Rough figures, taken from calculations and perturbed at random.

The approximate r2SCAN+rVV10 with HSE06 band edges ΔEc (Na3P relative to BP) for P63/mmc Na3P(10-10) on F-43m BP(110) is about -0.20 eV.
Here the Ec − ε(6+/5+) for N on O's site next to a vacancy of O in monoclinic HfO2 (P21/c) (remark: N_O–v_O(+6) may not be converged; the host may rearrange around N_O–v_O(+5)) is given by approximate DFT-HSE06 as about 4.99 eV.
With approximate DFT-HSE06, the metastable ε(0/1-) − Ev for H in an interstitial position (H_i) in zinc-blende carborundum is about 1.26 eV.
For a system consisting of Zn in place of Al or In at the interface of In0.5Al0.5As on InP(001) (1.43×10¹⁴ per cm²), the approximate DFT-r2SCAN E_seg (relative to bulk InP) is about -0.04 eV.
